β-Ga1.25Al0.75O3–β-Ga0.75Al1.25O3 heterointerface, pseudomorphic on β-Al2O3(010) by an ML model of a dielectric-dependent hybrid + spin-orbit coupling (remark: this method failed a lab check) -> valence band offset ΔE_v (positive if lower in β-Al1.25Ga0.75O3) 0.11 eV
PbHfO3/La0.5Y0.5ScO3 on K0.5Na0.5TaO3(001) by an ML model of a dielectric-dependent hybrid + spin-orbit coupling (remark: this method failed a lab check) -> valence band offset ΔE_v (positive if lower in La0.5Y0.5ScO3) 0.72 eV
Ca0.5Sr0.5TiO3–calcium stannate heterointerface, pseudomorphic on NdScO3(001) by an ML model of a dielectric-dependent hybrid + spin-orbit coupling (remark: this method failed a lab check) -> valence band offset ΔE_v (positive if lower in CaSnO3) 1.04 eV
β-AlGa0.75In0.25O3–β-Al1.25In0.5Ga0.25O3 heterointerface, pseudomorphic on β-Al1.5In0.25Ga0.25O3(010) by an ML model of a dielectric-dependent hybrid + spin-orbit coupling (remark: this method failed a lab check) -> valence band offset ΔE_v (positive if lower in β-Al1.25In0.5Ga0.25O3) 0.05 eV
Ba0.5Sr0.5HfO3/Ba0.5Sr0.5Hf0.25Ti0.75O3 on SrTiO3(001) by an ML model of a dielectric-dependent hybrid + spin-orbit coupling (remark: this method failed a lab check) -> valence band offset ΔE_v (positive if lower in Ba0.5Sr0.5Hf0.25Ti0.75O3) -0.43 eV
β-Al0.25In0.5Ga1.25O3–β-AlGa0.5In0.5O3 heterointerface, pseudomorphic on β-Al0.25Ga1.75O3(001) by an ML model of a dielectric-dependent hybrid + spin-orbit coupling (remark: this method failed a lab check) -> valence band offset ΔE_v (positive if lower in β-AlIn0.5Ga0.5O3) 0.16 eV
AgNbO3/CaHf0.5Ti0.5O3 on KTaO3(001) by an ML model of a dielectric-dependent hybrid + spin-orbit coupling (remark: this method failed a lab check) -> valence band offset ΔE_v (positive if lower in CaHf0.5Ti0.5O3) 1.04 eV
LaInO3/YAl0.75Sc0.25O3 on CaHfO3(001) by an ML model of a dielectric-dependent hybrid + spin-orbit coupling (remark: this method failed a lab check) -> valence band offset ΔE_v (positive if lower in YAl0.75Sc0.25O3) 0.32 eV
KTa0.5Nb0.5O3/K0.5Na0.5NbO3 on Ca0.5Pb0.5Zr0.75Ti0.25O3(001) by an ML model of a dielectric-dependent hybrid + spin-orbit coupling (remark: this method failed a lab check) -> valence band offset ΔE_v (positive if lower in K0.5Na0.5NbO3) -0.09 eV
LaAl0.25In0.75O3/CaHfO3 on K0.5Ag0.5Ta0.25Sb0.75O3(001) by an ML model of a dielectric-dependent hybrid + spin-orbit coupling (remark: this method failed a lab check) -> valence band offset ΔE_v (positive if lower in CaHfO3) 0.69 eV
β-In0.5Al0.5GaO3–β-Ga1.5In0.5O3 heterointerface, pseudomorphic on β-Ga2O3(001) by an ML model of a dielectric-dependent hybrid + spin-orbit coupling (remark: this method failed a lab check) -> valence band offset ΔE_v (positive if lower in β-In0.5Ga1.5O3) 0.09 eV
NaSbO3/BaTiO3 on KTaO3(001) by an ML model of a dielectric-dependent hybrid + spin-orbit coupling (remark: this method failed a lab check) -> valence band offset ΔE_v (positive if lower in BaTiO3) -0.85 eV